| compound | theory | remark | density [g/cm³] |
|---|---|---|---|
| amorphous Zr-B-Cu alloy (37 at.% B and 25 at.% Cu, balance Zr) | ML-r²SCAN | a learned potential made the glass | 6.59 |